* RbIn4O(OH)3F8 (space group Cm): ML-HSE06 estimated band-gap energy 4.0 eV
* Cs4ZnSnBi2Te2 (space group P-4m2): ML-HSE06 estimated band-gap energy 0.6 eV
* Cs3RbNa2Bi2 (space group P3m1): ML-HSE06 estimated band-gap energy 0.5 eV
* tetragonal Ca4Mg4SbAs3F4 (space group No. 99): ML-G0W0 with spin-orbit coupling estimated band-gap energy 2.4 eV
* tetragonal Co2Pd5GaS2 (cobalt palladium gallium sulfide) (space group No. 139): ML-HSE06 estimated band-gap energy 0.0 eV
* tetragonal NaGaTi2N4 (sodium gallium titanium nitride) (space group No. 82): ML-HSE06 estimated band-gap energy 3.3 eV
* monoclinic Co2Ga4O9 (cobalt gallium oxide) (space group No. 12): ML-HSE06 estimated band-gap energy 3.7 eV
* Na2CuO2 (space group C2/m): ML-HSE06 estimated band-gap energy 3.1 eV
* tetragonal NaFBr (space group No. 139): ML-HSE06 estimated band-gap energy 3.0 eV
* orthorhombic Mg2(AsO4)Cl (space group No. 33): ML-HSE06 estimated band-gap energy 5.7 eV
* tetragonal CaAu5Pt intermetallic (space group No. 123): ML-HSE06 estimated band-gap energy 0.0 eV
* Rb3CuF6 (space group I4/m): ML-HSE06 estimated band-gap energy 4.0 eV
* monoclinic K2CdTiSe4 (potassium cadmium titanium selenide) (space group No. 12): ML-G0W0 with spin-orbit coupling estimated band-gap energy 2.7 eV
* monoclinic Cd(Ca4H3O2N2)Cl·H2O (space group No. 14): ML-HSE06 estimated band-gap energy 4.3 eV
* monoclinic KVO2(ReO4)·H2O (space group No. 14): ML-HSE06 estimated band-gap energy 3.2 eV
* Mn2Zn2Ga3Se7 (space group R3m): ML-DD-r2SCANH with spin-orbit coupling estimated band-gap energy 1.5 eV
* triclinic Hg15Sr16NiO16Se16 (space group No. 1): ML-HSE06 estimated band-gap energy 1.9 eV
* orthorhombic La6Ag5Sn intermetallic (space group No. 71): ML-HSE06 estimated band-gap energy 0.0 eV
* ZnScNb2N5 (space group P-1): ML-evGW0 estimated band-gap energy 2.1 eV
* TaNi3Si4 (space group P-43m): ML-HSE06 estimated band-gap energy 0.0 eV
* triclinic LiGa16Sn3GeSb12Cl3 (space group No. 2): ML-DD-RSH-CAM with spin-orbit coupling estimated band-gap energy 0.7 eV
* MgZn26S27 (space group Pmmm): ML-DD-r2SCANH with spin-orbit coupling estimated band-gap energy 3.6 eV
* Ba23CuF48 (space group Cmmm): ML-HSE06 estimated band-gap energy 4.5 eV
* orthorhombic Rb5TaTe3SeF2 (space group No. 38): ML-HSE06 estimated band-gap energy 2.3 eV
* orthorhombic LiBaYSe3 (lithium barium yttrium selenide) (space group No. 63): ML-HSE06 estimated band-gap energy 2.3 eV
* trigonal LaGaTeO6 (space group No. 163): ML-HSE06 estimated band-gap energy 5.3 eV
* tetragonal CsMnP (cesium manganese phosphide) (space group No. 129): ML-HSE06 estimated band-gap energy 1.6 eV
* orthorhombic Ba6La2Al3IrO15 (space group No. 36): ML-HSE06 estimated band-gap energy 3.2 eV
* monoclinic Mg3Cd3Sb2As4 (space group No. 5): ML-HSE06 estimated band-gap energy 0.9 eV
* orthorhombic ordered KI0.25Br0.75 (space group No. 65): ML-HSE06 estimated band-gap energy 5.2 eV
* tetragonal InGaTe5 (indium gallium telluride) (space group No. 82): ML-HSE06 estimated band-gap energy 1.6 eV
* InRuNiSi (space group P3): ML-HSE06 estimated band-gap energy 0.0 eV